* Al<sub>6</sub>Ti<sub>3</sub>Mn (Pmn2<sub>1</sub>): ML-r2SCAN+U magnetisation 0.022 T
* Te<sub>4</sub>BaIn<sub>5</sub> (P4/mmm): ML-r2SCAN resistivity times mean free path along worst axis 57 ×10⁻¹⁶ Ω m²
* V3Mn4Al (Pmmm): ML-r2SCAN magnetisation 0.500 T
* GeO<sub>2</sub> (germanium dioxide) (C222<sub>1</sub>), Fe interstitial defect (Fe<sub>i</sub>): ML-r2SCAN with HSE06 band edges (remark: further charges may be stable) transition level below conduction band (0/-1) 0.70 eV
* MnRh4 (I4/m): ML-r2SCAN resistivity times mean free path 10.9 ×10⁻¹⁶ Ω m²
* Ti<sub>3</sub>La (Cmcm): ML-r2SCAN width of hyperbolic range 0.000 eV
* Cd<sub>2</sub>PtMg<sub>3</sub>Y<sub>3</sub> (P-62m): ML-r2SCAN universal anisotropy index 1.32
* ScYGe<sub>3</sub> (P6<sub>3</sub>/mmc): ML-r2SCAN (remark: probably metallic, and in good metals electrons carry most of the heat) minimum lattice thermal conductivity 0.765 W/(m K)